Estimated by a model fitted to DFT

I4/mmm Pt2Si (101)/Pm-3m VIr3 (111) by ML-predicted r2SCAN+rVV10 → work of interfacial separation 3.41 J/m²
Pm-3m AuZn (111)/Fm-3m Li2O (111) by ML-predicted r2SCAN+rVV10 (remark: this method failed a lab check: work of separation) → work of interfacial separation 0.78 J/m²
Fm-3m Ir (111)/P6/mmm YSi2 (10-11) by ML-predicted r2SCAN+rVV10 → work of interfacial separation 4 J/m²
Na (110)/ZnO (10−10) stack by ML-predicted r2SCAN+rVV10 (remark: this method failed a lab check: a work of adhesion's change between two substrates) → work of separation (WoS) 0.91 J/m²
Immm Sr2PdO3 (001)/Pnma BaH2 (001) by ML-predicted r2SCAN+rVV10 → work of interfacial separation 0.78 J/m²
R-3m RbDyO2 (0001)/P-3m1 PtS2 (0001) by ML-predicted r2SCAN+rVV10 → work of interfacial separation 0.45 J/m²
Pm-3m RuAl (110)/Fm-3m ScAs (100) by ML-predicted r2SCAN+rVV10 → work of interfacial separation 2.51 J/m²
P-3m1 Ge2As2Te5 (0001)/R-3m KYS2 (0001) by ML-predicted r2SCAN+rVV10 → work of interfacial separation 0.26 J/m²
Fm-3m HoAs(100) on P-31m Ta2N(10-10) by ML-predicted r2SCAN+rVV10 → work of interfacial separation 2.17 J/m²
P6/mmm YGa2 (0001)/P6/mmm TiB2 (10-12) by ML-predicted r2SCAN+rVV10 → work of interfacial separation 3.03 J/m²
Im-3m Li (100)/Pmc2_1 ScAlN2 (010) [wurtzite (10-10)] by ML-predicted r2SCAN+rVV10 (remark: this method failed a lab check: work of separation) → work of interfacial separation 1.59 J/m²
I4/mmm Y2BiO2(001) on Pm-3n Mo3Ga(100) by ML-predicted r2SCAN+rVV10 → work of interfacial separation 2.69 J/m²
Pm-3n Nb3Au (110)/Fm-3m Th (100) by ML-predicted r2SCAN+rVV10 → work of interfacial separation 3.31 J/m²
Pm-3m YZn(110) on P4/mbm Hf3Si2(100) by ML-predicted r2SCAN+rVV10 → work of interfacial separation 2.67 J/m²
P6_3/mmc C (0001)/Fd-3m LuRh2 (100) by ML-predicted r2SCAN+rVV10 → work of interfacial separation 1.02 J/m²
Pm-3n V3Sn (110)/Pca2_1 ZrO2 (110) by ML-predicted r2SCAN+rVV10 (remark: this method failed a lab check: work of separation) → work of interfacial separation 3.15 J/m²
I-42d AgGaS2 (101)/Pmc2_1 InGaN2 (100) [wurtzite (11-20)] by ML-predicted r2SCAN+rVV10 → work of interfacial separation 1.17 J/m²
R-3m Pt3Te4 (0001)/Im-3m Na (100) by ML-predicted r2SCAN+rVV10 → work of interfacial separation 0.92 J/m²
Pa-3 PdAs2 (110)/Pm-3m SmRh (110) by ML-predicted r2SCAN+rVV10 → work of interfacial separation 2.72 J/m²
P4/nmm ZrSiS (001)/P2_1/c TaON (100) by ML-predicted r2SCAN+rVV10 (remark: this method failed a lab check: work of separation) → work of interfacial separation 1.34 J/m²
Pnma TiB (101)/R-3m Ba2PCl (01-12) by ML-predicted r2SCAN+rVV10 (remark: this method failed a lab check: work of separation) → work of interfacial separation 1.86 J/m²
I4/m Nb5Se4 (100)/R-3m Bi (01-12) by ML-predicted r2SCAN+rVV10 → work of interfacial separation 0.57 J/m²
P-6m2 NbN (10-10)/Pnma PtSi (011) by ML-predicted r2SCAN+rVV10 → work of interfacial separation 1.64 J/m²
P6_3/m Nb3S4 (10-10)/Fm-3m Mg2Sn (110) by ML-predicted r2SCAN+rVV10 (remark: this method failed a lab check: work of separation) → work of interfacial separation 1.3 J/m²
Fm-3m PbTe (100)/C2/c GdNbO4 (110) by ML-predicted r2SCAN+rVV10 → work of interfacial separation 0.56 J/m²
Co(0001) on B-ended ScB2(0001) (aluminium diboride structure) by ML-predicted r2SCAN+rVV10 (remark: this method has passed no lab check, and failed one on pairs that react) → work of separation (WoS) 5.38 J/m²
Imma Zn2SnO4 (001) [spinel (100)]/F-43m InP (110) by ML-predicted r2SCAN+rVV10 → work of interfacial separation 1.3 J/m²
Fm-3m LaN (100)/Fm-3m Na2Te (111) by ML-predicted r2SCAN+rVV10 → work of interfacial separation 0.38 J/m²
P6_3/mcm Ta5N6 (0001)/Pm-3m VIr3 (111) by ML-predicted r2SCAN+rVV10 → work of interfacial separation 3.33 J/m²
Cmcm YGe (010)/I-4 Zr3Te (101) by ML-predicted r2SCAN+rVV10 → work of interfacial separation 2.06 J/m²
Pm-3m ScAl3 (100)/F-43m NiMnSb (110) by ML-predicted r2SCAN+rVV10 → work of interfacial separation 2.4 J/m²
Fddd RuAl2 (111)/P4_12_12 TeO2 (101) by ML-predicted r2SCAN+rVV10 → work of interfacial separation 2.15 J/m²